Predictions of a model fitted to DFT for real and hypothetical materials

the β-Al$_{0.75}$In$_{0.5}$Ga$_{0.75}$O$_3$/β-Al$_{0.25}$In$_{0.25}$Ga$_{1.5}$O$_3$ heterojunction on a (−201) β-In$_{0.25}$Ga$_{1.75}$O$_3$ substrate was studied in an ML model of a dielectric-dependent hybrid + SOC (remark: this method failed a lab check), where its barrier height for holes going from β-Al$_{0.75}$In$_{0.5}$Ga$_{0.75}$O$_3$ to β-Al$_{0.25}$In$_{0.25}$Ga$_{1.5}$O$_3$ equals 0.12 eV.
Within ML-r2SCAN+rVV10, NaInSe$_2$ (R-3m, No. 166) (calculated at 300 K) is found to have an isotopically pure κ$_{ph}$ of 2.30 W/(m·K).
Within ML-HSE, TlC$_2$PS$_4$ (Ama2, No. 40) is found to have a predicted electronic band gap of 3.02 eV.
Within ML-r²SCAN, Sr$_3$CePu$_2$O$_9$ (P-3m1, No. 164) is found to have a predicted electronic band gap of 0.81 eV.
Within ML-r2SCAN with HSE06 band edges, TaPd$_3$/diamond(110) (remark: this method failed a lab check) is found to have an n-type barrier height of 4.27 eV.
Within ML-r2SCAN+rVV10, bilayer MgBi2Se4 (remark: this method failed a lab check) is found to have a W$_{sep}$ of 0.285 J/m².
the GaSb$_{0.6875}$As$_{0.3125}$/In$_{0.8125}$Ga$_{0.1875}$As$_{0.6875}$P$_{0.3125}$ heterojunction on a (001) GaSb substrate was studied in ML-HSE06 + SOC (remark: this method failed a lab check), where its barrier height for holes going from GaAs$_{0.3125}$Sb$_{0.6875}$ to In$_{0.8125}$Ga$_{0.1875}$As$_{0.6875}$P$_{0.3125}$ equals 0.49 eV.
Within ML-HSE, Fe on Cd's site in CdZnTe2 (R3m) (remark: further charges may be stable) is found to have a (1+/0) CTL above the VBM of 0.05 eV.
tetragonal AlGaAs$_2$(112) [zincblende (110)]/orthorhombic PbZrO$_3$(001), fit 2 was studied in ML-r2SCAN+rVV10 with HSE06 band edges, where its barrier height for holes going from AlGaAs$_2$ to PbZrO$_3$ equals 2.28 eV.
The (010) surface of NaMg2AlSe4 (Pmn21) (from the bulk band edges) was studied in ML-r²SCAN, where its ionisation energy equals 6.20 eV.
a Nd$_3$Ta$_4$InO$_{16}$(010) slab (C2/c, No. 15) was studied in ML-r²SCAN (remark: 4f levels left out), where its ionisation energy equals 7.20 eV.
Within ML-r2SCAN with HSE06 band edges, AgZn on H-terminated diamond(111) (remark: this method failed a lab check) is found to have an n-type barrier height of 4.83 eV.
Substitutional tungsten on the hafnium site ($\mathrm{W_{Hf}}$) in cubic hafnium pyrovanadate (Pa-3, No. 205) was studied in ML-r2SCAN with HSE06 band edges (remark: further charges may be stable), where its (0/1-) CTL above the VBM equals 3.72 eV.
Within ML-r2SCAN+rVV10, two-layer YS$_2$Se (remark: this method failed a lab check) is found to have a W$_{sep}$ of 0.359 J/m².
a platinum(20-23) slab (P6$_3$/mmc, No. 194) was studied in ML-r2SCAN+rVV10, where its γ$_{surf}$ equals 2.13 J/m².
B$_2$MoO$_6$ (P4$_2$/mnm, No. 136) (calculated at 300 K) was studied in ML-r²SCAN, where its isotopically pure κ$_{ph}$ equals 6.3 W/(m·K).
Within ML-r²SCAN, Lu$_4$As$_2$O$_9$ (P1, No. 1) (remark: without LO-TO splitting) is found to have a highest-frequency Γ mode without LO–TO splitting of 780 cm⁻¹.
the CaSnO$_3$/LaY$_{0.5}$Al$_{0.5}$O$_3$ heterojunction on a (001) SrSnO$_3$ substrate was studied in an ML model of a dielectric-dependent hybrid + SOC (remark: this method failed a lab check), where its barrier height for electrons going from CaSnO$_3$ to LaAl$_{0.5}$Y$_{0.5}$O$_3$ equals 2.70 eV.
Within ML-r2SCAN+rVV10 with HSE06 band edges, a magnesium-on-sodium antisite ($\mathrm{Mg_{Na}}$) in Na$_2$MgSnTe$_3$Se (P2$_1$, No. 4) (at the chemical potential limit most favorable to the defect) (remark: further charges may be stable) is found to have a defect formation energy at mid-gap of 0.62 eV.
the La$_{0.5}$Bi$_{0.5}$Al$_{0.75}$Sc$_{0.25}$O$_3$/SrTiO$_3$ heterojunction on a (001) SrTiO$_3$ substrate was studied in an ML model of a dielectric-dependent hybrid + SOC (remark: this method failed a lab check), where its barrier height for holes going from La$_{0.5}$Bi$_{0.5}$Al$_{0.75}$Sc$_{0.25}$O$_3$ to SrTiO$_3$ equals 0.10 eV.
The (112) surface of Pt5InSi (P4/mmm) was studied in ML-RPBE, where its energy of oxygen adsorption with the revised Perdew–Burke–Ernzerhof (RPBE) functional equals 0.60 eV.
Within ML-r2SCAN+U, AcFeGe$_2$O$_7$ (P3$_1$21, No. 152) is found to have a compression modulus of 118 GPa.
Nb$_3$V$_6$MoO$_{24}$ (R3, No. 146) was studied in ML-r²SCAN, where its hole effective mass m$_p$* equals 7.8 mₑ.
amorphous 66.7ZnO–13Ga$_2$O$_3$–20.3SnO$_2$ (mol%) was studied in ML-r2SCAN+rVV10 (remark: a learned potential made the glass), where its formation energy relative to the pure elements equals -1.71 eV per atom.